1. La3MgSn12 in P4/mmm: ML-DFT (r2SCAN) lowest plasmon frequency 13.4 eV
2. Y4AgSe2N in P2/m: ML-DFT (r2SCAN) lowest plasmon frequency 14.2 eV
3. Al2Rh7 in R-3m: ML-DFT (r2SCAN) lowest plasmon frequency 19.2 eV
4. Y6Al7Zn3Te3Ir2 in C2/m: ML-r2SCAN+rVV10 lowest plasmon frequency 15.2 eV
5. Ca2SbTe in Pbcm: ML-r2SCAN+rVV10 lowest plasmon frequency 4.1 eV
6. Y8InSi7Pt14 in Pc: ML-DFT (r2SCAN) lowest plasmon frequency 15.9 eV
7. Gd2ZrFe3Te3 in P321: ML-DFT (r2SCAN) lowest plasmon frequency 16.6 eV
8. Ni9SnGe2 in C2: ML-DFT (r2SCAN) lowest plasmon frequency 18.0 eV